Surrogate-model predictions

At the surrogate r2SCAN+rVV10 level, Sr2NI(10-14) with a Ti(10-10) overlayer (remark: this method failed a lab check: work of separation) shows a work of separation of 1.83 J/m².
At the surrogate r2SCAN+rVV10 level, Ca4As2O(101) with a WSi2(110) overlayer (remark: this method failed a lab check: work of separation) shows a work of separation of 1.61 J/m².
At the surrogate r2SCAN+rVV10 level, BaF2(111) with a KCl(100) overlayer shows a work of separation of 0.24 J/m².
According to surrogate r2SCAN+rVV10, I4/mcm Co2B(211) on P42/mmc PtS(101) (remark: this method failed a lab check: work of separation) has a work of separation of 2.32 J/m².
At the surrogate r2SCAN+rVV10 level, Li2PdO2(001) with a CsICl2(01-12) overlayer shows a work of separation of 0.27 J/m².
At the surrogate r2SCAN+rVV10 level, HoTl(110) with a HfGe2(021) overlayer shows a work of separation of 2.01 J/m².
At the surrogate r2SCAN+rVV10 level, P4/nmm BiOCl(001) on P-4m2 AlGaAs2(100) [zincblende (110)] shows a work of separation of 0.36 J/m².
According to surrogate r2SCAN+rVV10, SrZn2P2(0001) with a ZrTe2(0001) overlayer (remark: this method failed a lab check: work of separation) has a work of separation of 0.59 J/m².
According to surrogate r2SCAN+rVV10, RbLuSe2(11-20) with a Li2Te(111) overlayer has a work of separation of 0.46 J/m².
At the surrogate r2SCAN+rVV10 level, BaZrO3(100) with an Ag2F(10-10) overlayer (remark: this method failed a lab check: work of separation) shows a work of separation of 1.45 J/m².
According to surrogate r2SCAN+rVV10, IrO2(100) with a LuIr2(100) overlayer has a work of separation of 4.51 J/m².
At the surrogate r2SCAN+rVV10 level, CsCl(110) with a V3B2(100) overlayer (remark: this method failed a lab check: work of separation) shows a work of separation of 1.12 J/m².